Machine-learning estimates, not calculations

[ML-estimated HSE06] polar orthorhombic HfO2 (Pca21), Na in place of one Hf atom next to a vacant Hf site: binding energy of the -7 complex = -1.31 eV
[ML-predicted HSE06] 3C-SiC, vacancy on the C site paired with a Fe interstitial: binding energy (positive if they attract) (v_C(+2) + Fe_i(+1) → v_C–Fe_i(+3)) = 0.38 eV